# Predictions of a model fitted to DFT for real and hypothetical materials (not simulated directly)

formula & symmetry & system & method & remark & (0/+1) defect level above the top of the valence band [eV] \\
\hline
BiInSe3 & No. 160 & Sn_In center & ML-r²SCAN+rVV10 with HSE06 band edges & further charges may be stable & 0.82 \\
titanium dioxide (TiO2) & No. 43 & Va_O center & ML-r²SCAN with HSE06 band edges & further charges may be stable & 3.97 \\
HfO2 & Pbca & Mn on Hf's site & ML-hybrid DFT (HSE06) & further charges may be stable & 0.38 \\
Al3Cs2F12Li & No. 166 & P_F center & ML-hybrid DFT (HSE06) & further charges may be stable & 4.09 \\
MgCN2 & P63/mmc & O on N's site & ML-DD-RSH-CAM & further charges may be stable & 4.07 \\
Pu2Zn8Ge3O20 & Cmmm & interstitial H & ML-hybrid DFT (HSE06) & further charges may be stable & 1.81 \\
Au2O10Se3 & No. 36 & F_O center & ML-DD-RSH-CAM & further charges may be stable & 2.75 \\
AcAsO3 & P21/m & interstitial As & ML-r²SCAN with HSE06 band edges & further charges may be stable & 2.53 \\